Estimated by a model fitted to DFT

R-3c LaAlO3(11-20) on Fm-3m CdF2(110) by ML-r2SCAN+rVV10 -> ideal work of separation (W_sep) 1.8 J/m2
orthorhombic YGe(010) on an orthorhombic NbB(001) substrate by ML-r2SCAN+rVV10 -> ideal work of separation (W_sep) 3.2 J/m2
4H SiC(0001)B on a cubic KCl(100) substrate by ML-r2SCAN+rVV10 -> ideal work of separation (W_sep) 0.6 J/m2
TaN(11-20) (P-62m) on a tetragonal Ba2ZnN2(001) substrate by ML-r2SCAN+rVV10 (remark: this method failed a lab check: work of separation) -> ideal work of separation (W_sep) 1.5 J/m2
I4/mmm MoSi2(101) on Pnma BaSi2O5(100) by ML-r2SCAN+rVV10 (remark: this method failed a lab check: work of separation) -> ideal work of separation (W_sep) 0.3 J/m2
Ccce AuSn4(001) on P4/nmm InBi(001) by ML-r2SCAN+rVV10 -> ideal work of separation (W_sep) 0.6 J/m2
cubic SnF3(100) on a δ-UO3(110) substrate by ML-r2SCAN+rVV10 -> ideal work of separation (W_sep) 0.8 J/m2
cubic Nb3Al2C(110) on a rhombohedral BaTiO3(11-20) substrate by ML-r2SCAN+rVV10 (remark: this method failed a lab check: work of separation) -> ideal work of separation (W_sep) 2 J/m2